* BiCaKF6(001) surface [Cmcm], from the bulk band edges: ML-DFT (r2SCAN) valence band maximum below the vacuum level 6.6 eV
* AuPdMn2(001) surface [P4/mmm]: ML-DFT (r2SCAN) work function φ 4.3 eV
* 85.1SiO2-12.1Al2O3-2.9Sc2O3 glass (mol%): an ML model of a learned potential mass per unit volume 2.3 g/cc
* AlGaCaSe4 [Ama2], substitutional N on the Ga site (NGa): ML-r2SCAN+rVV10 with HSE06 band edges (remark: further charges may be stable) acceptor level (0/1−) above Ev 1.9 eV
* Pt3Pb/diamond(110) Schottky junction: ML-r2SCAN with HSE06 band edges (remark: this method failed a lab check) electron injection barrier 4.0 eV
* elemental magnesium (Mg) [P6/mmm], dilute Co impurity: ML-DFT (r2SCAN) solution enthalpy referenced to the pure solute element 0.7 eV
* β-Al0.25In0.5Ga1.25O3/β-AlxIn1−xGaO3 (x = 0.5) heterojunction, coherently strained to (−201)-oriented β-AlGaO3: an ML model of a dielectric-dependent hybrid with spin–orbit coupling (remark: this method failed a lab check) hole barrier from β-Al0.25In0.5Ga1.25O3 into β-Al0.5In0.5GaO3 0.0 eV
* V8Mn7CuO32 [Cm]: ML-r2SCAN+U G-modulus 51 GPa